Estimates from a network trained on simulations for possibly hypothetical materials

Within ML-r²SCAN+rVV10, tetragonal MnO2 (110)/tetragonal Sr4P2O (001) (remark: this method failed a lab check) is found to have a work of separation W_sep of 1.73 J/m^2.